# Properties predicted by machine learning for possibly hypothetical materials (not simulated directly)

Q: What does ML-HSE06 + spin-orbit coupling give for the ZnCdTe (Zn fraction 0.0625)–ZnCdTe (Zn fraction 0.5) heterointerface on CdTe(001) (remark: this method failed a lab check)?
A: The valence-band offset (first layer minus the second layer) is -0.10 eV.